Estimates for ideal, clean interfaces

formula  functional  remark  work of separation W_sep [J/m2]
Ga2Te5(100) covered by NiAl(110)  ML-estimated r2SCAN+rVV10  this method failed a lab check: work of separation  0.67
Ta2GaC(0001) covered by ZrMo2(111)  ML-estimated r2SCAN+rVV10  -  6.23
cubic PbTiO3(110) covered by TiGa3(001)  ML-estimated r2SCAN+rVV10  this method failed a lab check: work of separation  2.09
Ta2O5(100)/Li(110) interface  ML-estimated r2SCAN+rVV10  this method failed a lab check: a work of adhesion's change between two substrates  1.57
Cu(111) on CaSnO3(001) (orthorhombic perovskite structure)  ML-estimated r2SCAN+rVV10  this method failed a lab check: a work of adhesion's change between two substrates  1.45
CuBSe2(110) covered by Te(10-10)  ML-estimated r2SCAN+rVV10  -  0.32
InP(111)B covered by MgCu2(111)  ML-estimated r2SCAN+rVV10  this method failed a lab check: work of separation  2.15
As(0001) covered by LaGa2(0001)  ML-estimated r2SCAN+rVV10  -  1.92
CaZn2P2(10-11) covered by Ti(0001)  ML-estimated r2SCAN+rVV10  this method failed a lab check: work of separation  2.29
HfO2(010) [Pbca] covered by rhombohedral Ga2O3(01-12)  ML-estimated r2SCAN+rVV10  -  3.02
AlInAs2(100) [zincblende (110)] covered by PdGa(110)  ML-estimated r2SCAN+rVV10  this method failed a lab check: work of separation  1.63
P63/mmc Co(0001) on P-3m1 SrMg2Sb2(10-11)  ML-estimated r2SCAN+rVV10  this method failed a lab check: work of separation  1.48
Pm-3m TbMg(100) on I-4m2 KGa3(112)  ML-estimated r2SCAN+rVV10  this method failed a lab check: work of separation  2.19
LaBO3(011) covered by tetragonal MoO2(101)  ML-estimated r2SCAN+rVV10  this method failed a lab check: work of separation  1.39
Pm-3m LaZn(110) on P63/mmc Sr(0001)  ML-estimated r2SCAN+rVV10  -  1.13
LiCl(100) covered by In2O3(100)  ML-estimated r2SCAN+rVV10  -  0.68
Fm-3m Ca(100) on Cmce CoGe2(111)  ML-estimated r2SCAN+rVV10  -  2.26
BaMg2Bi2(10-11) covered by WTe2(001)  ML-estimated r2SCAN+rVV10  this method failed a lab check: work of separation  0.39
ferroelectric orthorhombic ZrO2(110) covered by ScGe(010)  ML-estimated r2SCAN+rVV10  this method failed a lab check: work of separation  2.07
Gd2Sn2O7(110) covered by TmTl(110)  ML-estimated r2SCAN+rVV10  this method failed a lab check: work of separation  2.27
Zr2Si(001) covered by NbAs(101)  ML-estimated r2SCAN+rVV10  -  3.65
LaPb3(110) covered by BaNbO3(100)  ML-estimated r2SCAN+rVV10  -  1.51
ZrB2(10-11) covered by δ-NbN(100)  ML-estimated r2SCAN+rVV10  -  2.64
P21/c TlAsS2(001) on P3121 Te(10-10)  ML-estimated r2SCAN+rVV10  -  0.3